Rough figures, taken from calculations and perturbed at random.

With the approximate HSE06 hybrid DFT functional, the partition energy (inside Si0.5Ge0.5 less inside Si) for substitutional S on Ge or Si sites at the Si<sub>0.5</sub>Ge<sub>0.5</sub>/Si(110) interface (1.19×10¹⁴ cm⁻²) (remark: the alloy is an ordered stand-in) works out to about -0.11 eV.
Approximate r2SCAN meta-GGA puts the segregation energy (from the interior of Ge) for Be substituting for Ge at the interface between GaAs and the Ge(110) substrate (1.46×10¹⁴ cm⁻²) at -0.14 eV.
The approximate r2SCAN+rVV10 with HSE06 band edges result for the hole barrier from the lower sheet into the upper of the 2D heterostructure PtSSe/WS<sub>2</sub> (remark: this method failed a lab check: barrier for holes) is about 0.6 eV.
Evaluating the upper bound on the migration barrier (in all three dimensions) for B migration by the vacancy mechanism in Ga2O3 (C2/m, β-phase, on Ga's site, paired with a vacancy of Ga, charge -3) with approximate r2SCAN meta-GGA gives 3.33 eV.
Method: approximate HSE06 hybrid DFT; property: top of the highest hop in which the guest moves; structure: migration of the Ge<sub>Al</sub>–V<sub>Al</sub> pair in AlN (No. 186, wurtzite, q=-2); value: about 2.9 eV.
Going by approximate r2SCAN meta-GGA, the upper bound on the migration barrier (within the (0 1 0) plane) for gold interstitial migration in HfZrO<sub>4</sub> (No. 7, ordered ferroelectric, q=-1) (remark: In r2SCAN a form with the displaced host atom further from the guest, or the host further rearranged, lies up to 0.1 eV below the lowest compact form) should be about 1.16 eV.
Approximate HSE06 hybrid DFT | the Si/Si<sub>0.75</sub>Ge<sub>0.25</sub>(001) heterostructure with Sn replacing an interfacial Ge or Si atom (1.66×10¹⁴ cm⁻²) (remark: the alloy is an ordered stand-in) | partition energy (inside Si less inside Si0.75Ge0.25) | about 0.1 eV
Based on approximate r2SCAN meta-GGA, the upper bound on the migration barrier (in all three dimensions) for fluorine interstitial migration in InGaAs<sub>2</sub> (No. 115, ordered zinc-blende, q=-1) (remark: The lowest form's or the saddle's largest moves, in the smaller cell and then in HSE06, add up to over 0.8 Å, so HSE06's value is less sure) is estimated at 1.4 eV.
The predicted valence offset (film less substrate) for NaScO<sub>2</sub>(0001) (R-3m) on SnF<sub>3</sub>(111) (Fm-3m), using approximate r2SCAN+rVV10 with HSE06 band edges, is about 0.6 eV.
The approximate r2SCAN+rVV10 with HSE06 band edges number for the hole barrier from the lower sheet into the upper of the 2D heterostructure PtTeS/GaSe (remark: this method failed a lab check: barrier for holes) is about 0.10 eV.
